ML-r2SCAN+rVV10 gives Ga6Al7Sb13 (space group R3) an energy of formation of -0.21 eV/atom.